Task: estimate the ML-r²SCAN+rVV10 with HSE06 band edges result for P-3m1 La2O3(0001) on Fd-3m Ge(111), fit 2.
Answer: hole barrier from the film into the substrate -3.27 eV

Task: estimate the ML-r²SCAN+rVV10 with HSE06 band edges result for a film of F-43m BP (100) on F-43m InP (100).
Answer: hole barrier from the film into the substrate 0.32 eV

Q: What does ML-r²SCAN+rVV10 with HSE06 band edges give for a film of Pnnm FeSe2 (101) on Fd-3m Ga (100)?
A: The hole barrier from the film into the substrate is -0.38 eV.

Q: What does ML-r²SCAN+rVV10 with HSE06 band edges give for a film of P3_121 BeF2 (10-10) on P4mm PbTiO3 (100)?
A: The hole barrier from the film into the substrate is -4.30 eV.

Task: estimate the ML-r²SCAN+rVV10 with HSE06 band edges result for a film of I-42d ZnSiAs2 (100) on Pnma SrHfO3 (010).
Answer: hole barrier from the film into the substrate 2.32 eV

Q: What does ML-r²SCAN+rVV10 with HSE06 band edges give for a film of P4/mbm RbAlF4 (001) on Fm-3m ZrO2 (110)?
A: The hole barrier from the film into the substrate is -2.36 eV.

Q: What does ML-r²SCAN+rVV10 with HSE06 band edges give for a film of R-3 BaSnF6 (10-10) on P3_121 Te (10-10)?
A: The hole barrier from the film into the substrate is -6.31 eV.

Q: What does ML-r²SCAN+rVV10 with HSE06 band edges give for a film of Pnma GeS (100) on P6_3/mmc BaAgP (10-10)?
A: The hole barrier from the film into the substrate is -1.13 eV.

Q: What does ML-r²SCAN+rVV10 with HSE06 band edges give for a film of P4_2/nmc ZrO2 (101) on R-3m KSmS2 (0001) (remark: 4f levels left out)?
A: The hole barrier from the film into the substrate is -4.99 eV.

Q: What does ML-r²SCAN+rVV10 with HSE06 band edges give for Fm-3m Rb2TeCl6(111) on Fm-3m K2O(110)?
A: The hole barrier from the film into the substrate is -2.06 eV.

Task: estimate the ML-r²SCAN+rVV10 with HSE06 band edges result for a film of Pm-3m KZnF3 (110) on Ima2 Sr2In2O5 (100).
Answer: hole barrier from the film into the substrate -3.09 eV

Task: estimate the ML-r²SCAN+rVV10 with HSE06 band edges result for a film of Fm-3m CaO (100) on F-43m InP (110).
Answer: hole barrier from the film into the substrate -1.46 eV